TiS₂ contact to MoS₂ monolayer | ML-r2SCAN+rVV10 with HSE06 band edges (remark: this method failed a lab check) | n-SBH 1.61 eV
amorphous S₄₇Se₁₉Ge₁₈Sb₁₆ | ML-r2SCAN with HSE06's shift (remark: a learned potential made the glass; this method failed a lab check) | estimated Tauc optical gap 2.08 eV
YZn₃ on top of AlN(0001̄) | ML-r2SCAN | specific interfacial energy 1.53 J/m2
amorphous Se₄₆As₂₅Ge₂₃S₆ | ML-r2SCAN+rVV10 (remark: a learned potential made the glass) | ρ 4.28 g/cm^3
Cd on top of GaSb(110) | ML-r2SCAN | specific interfacial energy 0.46 J/m2
AlAsP (P content 18.75%)/InAlAs (In content 18.75%) interface, pseudomorphic on GaAs(110) | ML-HSE06+SOC (remark: this method failed a lab check) | VBM of AlAs₀.₈₁₂₅P₀.₁₈₇₅ relative to In₀.₁₈₇₅Al₀.₈₁₂₅As -0.28 eV
SrCaZrS₄ (P2/m) | ML-r2SCAN | formation enthalpy -2.15 eV atom⁻¹
ZnGa₂Se₄(001) [I4̄] with an Ir₂Si(001) [Pnma] overlayer | ML-r2SCAN+rVV10 with HSE06 band edges (remark: this method failed a lab check) | n-SBH 1.27 eV